| crystal | space group | functional | lowest photon energy with direct absorption coefficient α$_{dir}$ ≥ 1 μm⁻¹ [eV] |
|---|---|---|---|
| K2OsBr6 | I4/mmm | ML-r²SCAN+rVV10 shifted to the HSE06 gap | 1.81 |
| strontium tellurate | I4$_{1}$/a | ML-r²SCAN shifted to the HSE06 gap | 4.35 |
| InI$_{2}$Br | P1 | ML-r²SCAN shifted to the HSE06 gap+SOC | 2.63 |
| Ba$_{24}$Zr$_{3}$RuO$_{31}$S | Cm | ML-r²SCAN shifted to the HSE06 gap | 3.03 |
| Cs$_{2}$TlIrCl$_{6}$ | Fm$\bar{3}$m | ML-r²SCAN+rVV10 shifted to the HSE06 gap | 3.54 |
| BaLuCo4O7 | Pna21 | ML-r²SCAN+U shifted to the HSE06 gap | 2.17 |
| Rb$_{2}$SrNpO$_{5}$ | Cmmm | ML-r²SCAN shifted to the HSE06 gap | 4.91 |
| K$_{2}$BaMgSb$_{2}$ | P$\bar{4}$m2 | ML-r²SCAN+rVV10 shifted to the HSE06 gap | 1.57 |
| CsAg$_{2}$CuO$_{2}$ | I4/mmm | ML-r²SCAN shifted to the HSE06 gap | 2.88 |
| C$_{12}$H$_{14}$P$_{4}$ | P$\bar{1}$ | ML-r²SCAN+rVV10 shifted to the HSE06 gap | 3.74 |
| K$_{2}$Re$_{3}$Se$_{6}$ | C2/c | ML-r²SCAN shifted to the HSE06 gap | 2.07 |
| CsK$_{3}$Cu$_{2}$P$_{2}$ | Pm | ML-r²SCAN+rVV10 shifted to the HSE06 gap | 1.95 |
| YCuSnSe$_{2}$S | Cmcm | ML-r²SCAN shifted to the HSE06 gap | 2.27 |
| GaO2 | P-1 | ML-r²SCAN+U shifted to the HSE06 gap | 4.37 |
| CeHS | P63/mmc | ML-r²SCAN+rVV10 shifted to the HSE06 gap | 2.14 |
| Na5NbPoGeSe6 | P21 | ML-r²SCAN+rVV10 shifted to the HSE06 gap | 2.06 |
| LiMgFeCr$_{2}$NbO$_{8}$ | C2/m | ML-r²SCAN shifted to the HSE06 gap | 2.52 |
| Ra2CeTaO6 | C2/m | ML-r²SCAN+U shifted to the HSE06 gap | 3.88 |
| SrFeZrVO7 | Cc | ML-r²SCAN+U shifted to the HSE06 gap | 3.56 |
| Cr4H10Cl3N2O2Nb | P-1 | ML-r²SCAN+rVV10 shifted to the HSE06 gap | 2.66 |
| Li$_{14}$Mn$_{2}$Se$_{9}$ | P$\bar{3}$ | ML-r²SCAN shifted to the HSE06 gap | 3.86 |
| Ca23PtHf4O32 | Cmmm | ML-r²SCAN shifted to the HSE06 gap | 4.31 |
| Sr$_{4}$Ca$_{2}$SiMo$_{2}$Pd$_{3}$N$_{12}$ | P2$_{1}$ | ML-r²SCAN shifted to the HSE06 gap | 1.99 |
| Lu$_{2}$ZnS$_{4}$ | C2/m | ML-r²SCAN shifted to the HSE06 gap+SOC | 3.32 |